Estimates from a network trained on simulations for known or invented materials:

We ran ML-r2SCAN on orthorhombic La₅Sn₂Te₂ (Cmce) and found that its predicted band gap is 0.00 eV. When tetragonal Ba₂NiCu₃P₄ (P4̄m2) is calculated with ML-r2SCAN, the predicted band gap is 0.00 eV. When Sr4CaHg2O6(CO3) (Pmm2) is calculated with ML-r2SCAN+U+rVV10, the predicted band gap is 1.34 eV. We ran ML-r2SCAN on monoclinic FeSb₄ (C2/m) and found that its predicted band gap is 0.00 eV.